1. orthorhombic Cr5 Mg1 (Cmmm): ML-r²SCAN C33 177 GPa
2. monoclinic Nb2 Si1 Y2 (C2/m): ML-r²SCAN ρ0λ along the best axis 21 ×10⁻¹⁶ Ω m²